| Crystal | Functional | Remark | Effective work function of the metal on the dielectric [eV] |
|---|---|---|---|
| crystalline Ta₃Ni/a-HfO₂, with 4.5 O/nm² at the interface | ML-r²SCAN | a learned potential made the glass; this method failed a lab check | 4.0 |
| crystalline AlTc/a-ZrO₂ | ML-r²SCAN | a learned potential made the glass; this method failed a lab check | 4.0 |
| crystalline Hf₃NbC₄/a-Al₂O₃, with 7 O/nm² at the interface | ML-r²SCAN | a learned potential made the glass; this method failed a lab check | 4.1 |
| largely disordered Zr3Al on amorphous HfO2 | ML-r²SCAN | a learned potential made the glass; this method failed a lab check | 3.5 |
| crystalline Zr₃WN₄/a-Al₂O₃, with 2 O/nm² at the interface | ML-r²SCAN | a learned potential made the glass; this method failed a lab check | 3.8 |
| crystalline PtNb/a-HfSiO₄ | ML-r²SCAN | a learned potential made the glass; this method failed a lab check | 4.5 |
| crystalline TiZrC2 on amorphous HfO2 with 2 O/nm² between them | ML-r²SCAN | a learned potential made the glass; this method failed a lab check | 3.5 |
| Au₃Sc/a-Al₂O₃ | ML-r²SCAN | a learned potential made the glass; this method failed a lab check | 4.1 |
| crystalline WTaN₂/a-HfO₂ | ML-r²SCAN | a learned potential made the glass; this method failed a lab check | 4.6 |
| crystalline Tc/a-HfO₂ | ML-r²SCAN | a learned potential made the glass; this method failed a lab check | 4.3 |
| Zr₃In/a-Al₂O₃ | ML-r²SCAN | a learned potential made the glass; this method failed a lab check | 3.7 |
| crystalline Nb₃Hf/a-ZrO₂, with 2 O/nm² at the interface | ML-r²SCAN | a learned potential made the glass; this method failed a lab check | 3.6 |
| MgSc/a-HfO₂ | ML-r²SCAN | a learned potential made the glass; this method failed a lab check | 3.3 |
| crystalline Al₃ZrN₄/a-Al₂O₃ | ML-r²SCAN | a learned potential made the glass; this method failed a lab check | 3.2 |
| W₃Ga/a-HfSiO₄ | ML-r²SCAN | a learned potential made the glass; this method failed a lab check | 4.3 |
| Mo₃In/a-HfSiO₄ | ML-r²SCAN | a learned potential made the glass; this method failed a lab check | 4.2 |
| crystalline AgNb/a-ZrO₂, with 4.5 O/nm² at the interface | ML-r²SCAN | a learned potential made the glass; this method failed a lab check | 3.9 |
| Ir₃Mo/a-ZrO₂ | ML-r²SCAN | a learned potential made the glass; this method failed a lab check | 4.6 |
| crystalline IrTa/a-HfO₂ | ML-r²SCAN | a learned potential made the glass; this method failed a lab check | 4.2 |
| largely disordered IrSr on amorphous Al2O3 | ML-r²SCAN | a learned potential made the glass; this method failed a lab check | 3.3 |
| MoFe/a-HfO₂ | ML-r²SCAN | a learned potential made the glass; this method failed a lab check | 4.0 |
| crystalline WC/a-HfSiO₄ | ML-r²SCAN | a learned potential made the glass; this method failed a lab check | 4.5 |
| MgCa₃/a-ZrO₂ | ML-r²SCAN | a learned potential made the glass; this method failed a lab check | 3.5 |
| crystalline Nb₃MoN₄/a-HfO₂ | ML-r²SCAN | a learned potential made the glass; this method failed a lab check | 3.7 |
| crystalline SbRh/a-Al₂O₃ | ML-r²SCAN | a learned potential made the glass; this method failed a lab check | 4.8 |
| crystalline Pt3Au on amorphous HfSiO4 with 7 O/nm² between them | ML-r²SCAN | a learned potential made the glass; this method failed a lab check | 6.5 |
| BiCa/a-Al₂O₃ | ML-r²SCAN | a learned potential made the glass; this method failed a lab check | 3.5 |
| CaCo/a-HfO₂, with 7 O/nm² at the interface | ML-r²SCAN | a learned potential made the glass; this method failed a lab check | 3.4 |
| crystalline WZn/a-ZrO₂ | ML-r²SCAN | a learned potential made the glass; this method failed a lab check | 3.9 |
| crystalline AlWN₂/a-ZrO₂, with 7 O/nm² at the interface | ML-r²SCAN | a learned potential made the glass; this method failed a lab check | 4.5 |
| W₃Ca/a-Al₂O₃ | ML-r²SCAN | a learned potential made the glass; this method failed a lab check | 3.3 |
| Al₃Be/a-HfO₂ | ML-r²SCAN | a learned potential made the glass; this method failed a lab check | 3.5 |